| Crystal | Symmetry | Case | Method | Remark | Ionization energy [eV] |
|---|---|---|---|---|---|
| Ba2O7Ta2 (103) surface | I4/mmm, no. 139 | from the bulk band edges | ML-r²SCAN | - | 5.82 |
| InO6SbZn2 (10-10) surface | P6_3/mmc, no. 194 | from the bulk band edges | ML-r²SCAN | - | 6.74 |
| AgCrP2N6 | P2/c | (010) surface, from the bulk band edges | ML-r2SCAN+rVV10 | - | 5.58 |
| C4H6CdN8 (100) surface | I4_1/a, no. 88 | from the bulk band edges | ML-HSE06 | - | 7.61 |
| SZO (301) surface | C222_1, no. 20 | from the bulk band edges | ML-HSE06 | - | 6.52 |
| MgCO3 | P-1 | (10-1) surface, from the bulk band edges | ML-HSE06 | - | 8.00 |
| Ge2NaO6Zr (10-1) surface | C2/c, no. 15 | from the bulk band edges | ML-r2SCAN+U | - | 4.71 |
| zinc silicon nitride (011) surface | Pca2_1, no. 29 | from the bulk band edges | ML-HSE06 | - | 6.88 |
| Cs4P2Zn (10-14) surface | R-3m, no. 166 | from the bulk band edges | ML-HSE06 | - | 2.27 |
| KScS2 | P63/mmc | (0001) surface, from the bulk band edges | ML-r2SCAN+rVV10 | - | 1.72 |
| VSi3SO7 | P63/mmc | (10-12) surface, from the bulk band edges | ML-r2SCAN+rVV10 | - | 6.17 |
| MgSe2Zn (11-20) surface | P3m1, no. 156 | from the bulk band edges | ML-r²SCAN | - | 6.12 |
| As4BeSi2Sr (100) surface | I-4, no. 82 | from the bulk band edges | ML-r²SCAN | - | 4.67 |
| B2Mo4O16Pt (001) surface | P-1, no. 2 | from the bulk band edges | ML-HSE06 | - | 7.79 |
| C2H8I2CuN4 (11-1) surface | C2/c, no. 15 | from the bulk band edges | ML-HSE06 | - | 6.08 |
| FeMnOSe (101) surface | P4/nmm, no. 129 | from the bulk band edges | ML-HSE06 | - | 5.18 |
| DyNa6ORuSr2Te8 (010) surface | P2_1/c, no. 14 | from the bulk band edges | ML-r²SCAN | 4f levels left out | 4.28 |
| NaAg3Ge2O6 | C2/m | (11-1) surface, from the bulk band edges | ML-HSE06 | - | 5.75 |
| erbium pyrogermanate (31-2) surface | C2/m, no. 12 | from the bulk band edges | ML-r²SCAN | 4f levels left out | 7.45 |
| AlGaIn2Te4 (11-1) surface | C2, no. 5 | from the bulk band edges | ML-r2SCAN+rVV10 | - | 4.73 |
| CsH8N3 (110) surface | C222_1, no. 20 | from the bulk band edges | ML-HSE06 | - | 4.31 |
| SrNi2(AsO4)2 | R-3 | (01-12) surface, from the bulk band edges | ML-HSE06 | - | 7.92 |
| LaTi2AgPdO8 | P-1 | (110) surface, from the bulk band edges | ML-HSE06 | - | 6.66 |
| CaSrTa2O7 | Immm | (011) surface, from the bulk band edges | ML-r²SCAN | - | 6.62 |
| BI6K3 (001) surface | C2/m, no. 12 | from the bulk band edges | ML-HSE06 | - | 6.23 |
| DyKS4Si (001) surface | P2_1, no. 4 | from the bulk band edges | ML-r2SCAN+rVV10 | 4f levels left out | 4.32 |
| F2NaO2V (10-1) surface | P2_1/c, no. 14 | from the bulk band edges | ML-r²SCAN | - | 8.19 |
| potassium tetrafluorogallate (121) surface | Pnma, no. 62 | from the bulk band edges | ML-HSE06 | - | 10.71 |
| CaZnS2 | Pmn21 | (120) surface, from the bulk band edges | ML-HSE06 | - | 5.66 |
| Cs2O2Zn (011) surface | P2_1/c, no. 14 | from the bulk band edges | ML-r²SCAN | - | 2.50 |
| Ca7O18V4Zn (010) surface | Cc, no. 9 | from the bulk band edges | ML-HSE06 | - | 7.64 |
| ClF3RbSb (100) surface | P-1, no. 2 | from the bulk band edges | ML-HSE06 | - | 7.05 |